# Output of a DFT surrogate for materials that may not exist (not calculations)

compound & symmetry & case & functional & remark & result \\
\hline
AgNO$_{3}$ (10-14) & #167 & from the bulk band edges & ML-r²SCAN & - & ionisation energy 6.6 eV \\
zinc nickel oxide (ZnNiO$_{2}$) & #166 & - & ML-r2SCAN+U & without LO-TO splitting & maximum zone-center phonon frequency (no LO-TO splitting) 514 1/cm \\
yttrium aluminum germanide (Y$_{2}$AlGe) & #11 & - & ML-r²SCAN & - & B$_{0}$ 77 GPa \\
ordered RuSe$_{1.5}$S$_{0.5}$ & #4 & - & ML-HSE06 & - & optical permittivity ε$_{opt}$ 13 \\
W$_{7}$Nb intermetallic & #229 & (110) slab & an ML model of the study of adsorption in HSE06 (starting from r2SCAN's structures) & - & ΔE_N* (HSE06) -2.2 eV \\
Sr$_{4}$Sb$_{2}$O$_{9}$ & #176 & - & ML-r²SCAN & - & static ε$_{r}$ 13 \\
In0.625Ga0.375As0.5625Sb0.4375/In0.0625Al0.9375As on InP(001) & - & - & ML-HSE06 with spin–orbit coupling & this method failed a lab check & band offset VBM(In$_{0.625}$Ga$_{0.375}$As$_{0.5625}$Sb$_{0.4375}$) − VBM(In$_{0.0625}$Al$_{0.9375}$As) 0.9 eV \\
Nd$_{2}$Hf$_{9}$P$_{6}$S$_{12}$ (130) & #63 & from the bulk band edges & ML-HSE06 & 4f levels left out & ionisation energy 5.3 eV \\
InAlAs$_{2}$(001) covered by VSi$_{2}$ & - & - & ML-r2SCAN with HSE06 band edges & this method failed a lab check & n-type SBH 0.5 eV \\
Ca3PdIn & P21/m & - & ML-r²SCAN & - & plasma frequency 2.8 eV \\
rubidium magnesium sulfide (Rb$_{2}$Mg$_{3}$S$_{4}$) & #72 & - & ML-r2SCAN+rVV10 & - & electron effective mass m* 0.3 m_0 \\
Ca2HfZrN4 & C2/m & - & ML-r²SCAN & - & optical permittivity ε$_{opt}$ 8 \\
non-crystalline Li–Ta–As (52 at.% Li, 30 at.% Ta and 18 at.% As) & - & - & ML-r2SCAN+rVV10 & a learned potential made the glass & E-modulus 67 GPa \\
MgLaSr2S5 & P4/mmm & - & ML-r²SCAN & - & G-modulus 27 GPa \\
amorphous Si53Al38Y9 oxide & - & - & ML-HSE06 & a learned potential made the glass & predicted E$_{g}$ (with band tails) 5.7 eV \\
single-layer GeSe contacted by ZrTe$_{2}$ & - & - & ML-r2SCAN+rVV10 with HSE06 band edges & this method failed a lab check & n-type SBH 1.6 eV \\